Estimates, from a fitted model

For each compound: ML-estimated refractive index; ML-estimated volume per atom [Å³]; ML-estimated energy gap [eV]
Fm-3m (NH4)2PbCl6: 1.8, 15.3, 3.83
K$_{0.95}$Cs$_{0.05}$O$_{1.87}$ (I4/mmm, #139): 1.5, 18.8, 1.84
K$_{0.3}$In$_{0.7}$ICl$_2$: 1.9, 34, 2.97
SmInW$_2$O$_9$: 2.1, 13.6, 3.69
K$_3$Cu$_3$Pb$_2$I$_4$Cl$_9$: 2.1, 30, 1.91
K$_3$MgH$_3$O$_4$: 1.5, 13.0, 5.45
Pd(TeO$_4$)$_2$: 2.4, 12.1, 1.84
Ba$_{0.9}$Sr$_{0.1}$O (Fm$\bar{3}$m, #225): 2.0, 21, 4.18
P213 K2Mg2Se3O12: 1.6, 14.2, 5.08
AgSeCl$_5$: 2.1, 26, 2.79
K$_2$Ba$_2$Cr$_3$O$_{12}$ (P2$_1$3, #198): 1.8, 16.1, 2.53
AsF3: 1.5, 16.5, 6.23
BeZnSe$_2$: 2.4, 19.7, 3.74
EuBr$_2$ (europium dibromide): 1.8, 32, 3.53
Rb3FeO3: 1.8, 20, 2.43
RbAs2F7: 1.4, 17.1, 5.78
P212121 ZnCuAgPO5: 1.9, 11.7, 2.63
ErSbPt: 4.2, 23, 0.12
CuGa$_{0.88}$In$_{0.12}$Se$_2$: 3.0, 22, 1.58
C$_2$Cl$_2$CuH$_8$N$_4$O$_2$: 1.7, 10.6, 3.20
CaSi2(FeO4)2: 1.8, 12.0, 2.55
Er2Sb2PbS9: 2.9, 24, 1.47
Pr3Sc3Se2O13: 2.0, 14.3, 4.33
AlPbO$_4$: 2.2, 11.1, 2.49